Surrogate-model predictions

[surrogate r²SCAN+rVV10] SrGd₂O₄(001)/Li₂S(110): work of separation (WoS) = 0.6 J/m^2
[surrogate r²SCAN+rVV10] P4/nmm AgLaOS(001) on I41/amd ZrSiO4(110): work of separation (WoS) = 0.6 J/m^2
[surrogate r²SCAN+rVV10] PdSb₂(100)/Sr₂Nb₅O₉(001): work of separation (WoS) = 1.1 J/m^2
[surrogate r²SCAN+rVV10] Hf₂S(0001)/hexagonal Si₃N₄(101̄0) (remark: this method failed a lab check: work of separation): work of separation (WoS) = 3.5 J/m^2
[surrogate r²SCAN+rVV10] Pd₇Se₄(110)/Zr₂Se(010): work of separation (WoS) = 3.2 J/m^2
[surrogate r²SCAN+rVV10] WSi₂(110)/WC(101̄1): work of separation (WoS) = 4.6 J/m^2
[surrogate r²SCAN+rVV10] I4/mmm NbPd3(001) on F-43m AlAs(110) (remark: this method failed a lab check: work of separation): work of separation (WoS) = 2.6 J/m^2
[surrogate r²SCAN+rVV10] Im-3m Ta(110) on P63/mmc V2AlC(10-10): work of separation (WoS) = 3.6 J/m^2
[surrogate r²SCAN+rVV10] KAs(010)/HfSiO₄(100): work of separation (WoS) = 0.5 J/m^2
[surrogate r²SCAN+rVV10] BaMoO₄(001)/AgLaOS(102): work of separation (WoS) = 0.9 J/m^2
[surrogate r²SCAN+rVV10] P-3m1 SnSe2(0001) on Fm-3m NaF(100): work of separation (WoS) = 0.2 J/m^2
[surrogate r²SCAN+rVV10] Ni₃N(101̄1)/1T'-MoTe₂(001): work of separation (WoS) = 1.8 J/m^2
[surrogate r²SCAN+rVV10] LuRh₂(111)/Pt(100): work of separation (WoS) = 4.9 J/m^2
[surrogate r²SCAN+rVV10] W(110)/Ca-terminated CaSnO₃(010) (remark: this method failed a lab check: a work of adhesion's change between two substrates): interfacial cleavage energy = 1.6 J/m^2
[surrogate r²SCAN+rVV10] NbSe₂(0001)/Sc₅Ge₃(0001): work of separation (WoS) = 2.2 J/m^2
[surrogate r²SCAN+rVV10] Ti(0001)/NdZn(111): work of separation (WoS) = 3 J/m^2